Machine-learning estimates, not calculations

At the ML-estimated r²SCAN+rVV10 level, Fm-3m Cu(111) on Fm-3m Cs2SnCl6(111) (remark: this method failed a lab check: work of separation) shows a work of separation per unit area of 0.65 J m⁻².
At the ML-estimated r²SCAN+rVV10 level, AuCu3-type TmIn3 (110) with a D0a TaNi3 (010) overlayer shows a work of separation per unit area of 3.57 J m⁻².